Q: What does ML-DFT-r2SCAN give for Ge2 N1 Sc6 Se3 (space group C2/m, No. 12)?
A: The average elastic wave velocity vm is 3.97 km s⁻¹.

Task: estimate the ML-r2SCAN+rVV10 result for C₁₂H₂₂ZnO₁₄ (space group C2, No. 5).
Answer: average elastic wave velocity vm 2.69 km s⁻¹